Estimated by a model fitted to DFT

When vanadium migration by the interstitial mechanism in HfO2 (space group P21/c) (monoclinic, charge +3) is calculated with ML-predicted DFT (r2SCAN), the migration barrier is 2.55 eV.